Values estimated by a neural network for real and hypothetical materials:

We ran ML-r²SCAN on MgSbO2Cl (space group P2_1/m, #11) and found that its average electron effective mass is 0.85 m₀. When a-SiO2/a-HfO2 (oxide layer: 75% Sn + 25% Dy) is calculated with ML-r²SCAN (remark: a learned potential made the glass; this method failed a lab check; the HfO2 is largely crystalline), the ΔVt is -0.101 V. When Ge0.9375Sn0.0625/GaSb on GaAs(110) is calculated with ML-HSE06+SOC (remark: this method failed a lab check), the hole barrier from the first layer into the second layer is -0.41 eV. When Pnnm CuSe2(010) on R-3m Bi4Se3(0001) is calculated with ML-r2SCAN+rVV10 (remark: this method failed a lab check), the interfacial work of separation is 0.38 J/m². We ran an ML model of a dielectric-dependent hybrid+SOC on the PbTi0.5Sn0.5O3–potassium niobate heterointerface grown on BaHf0.75Sn0.25O3(001) (remark: this method failed a lab check) and found that its electron barrier from the first layer into the second layer is -0.84 eV. When La8NiRh2C (space group Ama2, #40) is calculated with ML-r²SCAN, the room-temperature resistivity is 232 micro-ohm cm. When Y6IrO12 (space group R-3, #148) is calculated with ML-r²SCAN, the bulk elastic modulus is 154 GPa. We ran ML-r2SCAN+rVV10 on a-HfO2-TiO2 (31 mol% TiO2, balance HfO2) (remark: a learned potential made the glass) and found that its energy of formation is -3.61 eV atom⁻¹. When the tetragonal Zr3GeO8 (001)/tetragonal AgLaOS (102) interface is calculated with ML-r2SCAN+rVV10 (remark: this method failed a lab check), the interfacial work of separation is 1.17 J/m². We ran ML-r2SCAN+rVV10 with HSE06 band edges on Fm-3m Pt(110) on Amm2 BaTiO3(010) (remark: this method failed a lab check) and found that its E_c − E_F at the interface is 0.79 eV. We ran ML-r2SCAN+rVV10 with HSE06 band edges on F-43m AlSb(110) on P63/mmc MoS2(0001) and found that its hole barrier from the film into the substrate is 0.52 eV. We ran ML-HSE on Y3AgFeAuP6 (space group P1, #1) and found that its estimated E_gap is 0.00 eV.